Every entry in this file is a machine-learned estimate of what the listed functional would return, not a calculated or measured result. Some random noise has been added.

If ML-r2SCAN+rVV10 is used for Au(111) deposited over C at 0.87 monolayer coverage on RhSi(001) (remark: this method has passed no lab check, and failed one on pairs that react), the resulting work of adhesion (energy per area to part the interface into relaxed surfaces, leaving the impurity where the energy is lower) is about 0.6 J/m2.
Evaluating the association energy (neutral defects, > 0 is attractive) for a N atom occupying an O lattice site complexed with an Ag interstitial defect in wurtzite zinc monoxide with ML-HSE06 hybrid DFT gives 2.37 eV.
Evaluating the binding energy for neutral defects (energy cost of separating the pair) for a Ni-for-Sc substitution complexed with Nb at an interstitial site (Ni_Sc–Nbᵢ) in cubic Sc₂O₃ with ML-HSE06 hybrid DFT gives about 5.5 eV.
Property: E_bind for neutral pair from neutral constituents (positive means attraction); system: Scᵢ-Clᵢ in zinc-blende ZnSe; ML-HSE06 hybrid DFT value: 2.85 eV.
The relaxed separation energy per unit area obtained with ML-r2SCAN+rVV10 for polar orthorhombic hafnia-structured ZrO2(100) covered first with an amount of F equivalent to 0.60 ML and then with Nb(110) (remark: this method failed a lab check: a work of adhesion's change between two substrates) is about 1.7 J/m2.
The ML-r2SCAN meta-GGA interfacial dopant segregation energy for P occupying one Si site in the interfacial region of TaSi2/SiGe(110) (remark: an idealized interface) is -0.99 eV.
For RuAl(110) on CaF2(110) with Cl impurities at 1.1e15 cm⁻² trapped beneath the film (remark: not checked against measurements), the ML-r2SCAN meta-GGA relaxed separation work (lower of the values for leaving the impurity on the film or on the substrate) is about 0.0 J/m2.
Note on a nearest-neighbor Cd_Al–Na_i pair in alpha-Al2O3 (R-3c): binding energy (positive if they attract) (between neutral defects) with ML-HSE06 hybrid DFT is 6.62 eV.
ML-HSE06 hybrid DFT pair binding energy (positive means attraction) for neutral defects for Sb on Si's site next to Sc on Zr's site in ZrSiO4 (I41/amd): about 5.49 eV.
The ML-HSE06 hybrid DFT prediction for the binding energy (positive if they attract) (between neutral defects) of Au on Si's site next to Nb on Si's site in zinc-blende SiGe (F-43m, an ordered alloy) is 1.1 eV.
